Cu₃Ge₅P₆ (I4̄3m, no. 217), (110)-oriented surface
functional: ML-RPBE
ΔE_CH₃* (RPBE): 0.39 eV

calcium titanium oxide (Pna2₁, no. 33), (010)-oriented surface
functional: ML-r2SCAN
E_vac − E_VBM: 6.60 eV

Zn0.625Cd0.375Se/In0.1875Al0.8125As0.25Sb0.75 on GaSb(110)
functional: ML-HSE06 with spin–orbit coupling
remark: this method failed a lab check
Ev(first layer) - Ev(second layer): -1.01 eV

BaRb₂H₄ (I4/mmm, no. 139)
functional: ML-r2SCAN
enthalpy of formation: -0.41 eV/atom

Cu₂BaS₄ (P4₂/mnm, no. 136)
functional: ML-r2SCAN
modulus of rigidity: 16.7 GPa

RbMgLaCl6 (P-31c)
functional: ML-r2SCAN+U
predicted band gap: 5.33 eV

β-Al0.5In0.5GaO3/β-In0.25Ga1.75O3 on β-In0.25Ga1.75O3(−201)
functional: an ML model of a dielectric-dependent hybrid with spin–orbit coupling
remark: this method failed a lab check
Ec(second layer) - Ec(first layer): -0.20 eV

Pnma Bi2S3(100) on I4/mmm RbAgO(110)
functional: ML-r2SCAN+rVV10 with HSE06 band edges
Ev(film) - Ev(substrate): -0.44 eV